These calculated values have been blurred a little, so none is exact

Q: What does approximate HSE06 give for a nearest-neighbor pair of interstitial H and Be in place of one B atom in hexagonal BN?
A: The binding energy (positive if they attract) (Be_B(-1) + H_i(-1) → Be_B–H_i(-2)) is -0.7 eV.

Task: estimate the approximate HSE06 result for the Al_Zr-N_O complex in monoclinic ZrO2 (remark: Al_Zr–N_O(+4) has rearranged away from the named sites).
Answer: reaction energy gain for Al_Zr(0) + N_O(+4) → Al_Zr–N_O(+4) 3.39 eV

Q: What does approximate HSE06 give for a Ga atom occupying a Hf site next to Sc substituting for Hf in Hf0.5Zr0.5O2 in hafnia's polar orthorhombic form, with Hf and Zr in alternate (001) planes (remark: the host may rearrange around Ga_Hf–Sc_Hf(+1); a lower state of Ga_Hf–Sc_Hf(+1) may be missing; the host may rearrange around Ga_Hf–Sc_Hf(0))?
A: The +1/0 level, VBM-referenced is 0.33 eV.

Q: What does approximate HSE06 give for interstitial O paired with one O atom in an interstitial position at nearest-neighbour distance in β-Ga2O3?
A: The charge-neutral pair binding energy is 0.08 eV.

Q: What does approximate HSE06 give for diffusing Sn interstitials in charge state +2 in GaN (space group P63mc) (wurtzite)?
A: The migration barrier (within the (0 0 1) plane) is 1.02 eV.

Task: estimate the approximate HSE06 result for the S_O-W_Hf complex in monoclinic HfO2 (remark: S_O–W_Hf(+6) may not be converged; the host may rearrange around S_O–W_Hf(+6); a level of S_O–W_Hf may be missing).
Answer: +6/+4 thermodynamic level (from VBM) 1.3 eV

Q: What does approximate HSE06 give for the Li_i defect with the B-on-Si substitution as its nearest neighbour in α-quartz SiO2?
A: The binding energy (positive if they attract) (between neutral defects) is 6.85 eV.

Q: What does approximate r2SCAN give for the +3 state of interstitially diffusing Fe in SnO2 (rutile, unpaired electrons: 5)?
A: The migration barrier (along [0 0 1]) is 0.22 eV.